A fitted model's guesses for real and hypothetical materials.

ML-r2SCAN + spin-orbit coupling gives Ba3In2Te6 in R3, No. 146 a conduction-band spin splitting of 0.6 meV.

ML-r2SCAN meta-GGA predicts that Pd5Cu4Ga4 in I4/m, No. 87 has a ħω_p (max) of 5.87 eV.

ML-r2SCAN meta-GGA predicts that Ca5CSn4 in P4/mmm, No. 123 has an elastic tensor component C66 of 30.5 GPa.

ML-r2SCAN meta-GGA predicts that the (111) surface plane of K2SO4 in Fddd, No. 70 (from the bulk band edges) has an electron affinity (EA) of -0.67 eV.

ML-HSE06 hybrid DFT predicts that Be4ZnCu3NiO9 in P-1, No. 2 has a predicted direct band gap of 3.20 eV.

ML-r2SCAN + spin-orbit coupling predicts that RbNa2ScCl6 in C2, No. 5 has an energy separation of the spin-split valence bands of 0.45 meV.

ML-r2SCAN meta-GGA predicts that AuMn2 in C2/m has an elastic tensor component C11 of 168 GPa.

ML-r2SCAN+rVV10 gives Rb3CdCuBi2Br13 in I4/mmm, No. 139 a DOS effective mass m*_DOS (holes) of 3.03 mₑ.

ML-r2SCAN with HSE06 band edges gives Fe on Mg's site in MgF2 in P42/mnm (in the growth that favours it most) (remark: further charges may be stable) a formation energy at the VBM for charge state +1 of -4.03 eV.

ML-r2SCAN meta-GGA predicts that Sr2CeO4 in Pbam, No. 55 has a universal anisotropy index A^U of 0.270.

ML-r2SCAN+rVV10 shifted to the HSE06 gap predicts that Fr3YSb2 in Ibam has an optical birefringence at 589 nm of 0.33.

ML-r2SCAN meta-GGA gives BaAlO(BiO3) in Pccn, No. 56 an optical reflectivity at photon energies below Eg of 0.099.

ML-r2SCAN+rVV10 predicts that Ba4MnP4 in P4_2/nmc, No. 137 has an elastic tensor component C66 of 27.6 GPa.

ML-r2SCAN meta-GGA gives Ba2Mg2AgP3 in P6_3/mmc, No. 194 (temp. 300 K) a constant-volume volumetric heat capacity ρc_v of 1.51 MJ/(m³ K).

ML-r2SCAN meta-GGA gives Ra5Hf6S2N4 in I4/mmm, No. 139 a lowest plasmon frequency of 10.8 eV.

ML-r2SCAN meta-GGA predicts that LaNiIrGa2 in P4/nmm, No. 129 has a CIELAB lightness of 79.4.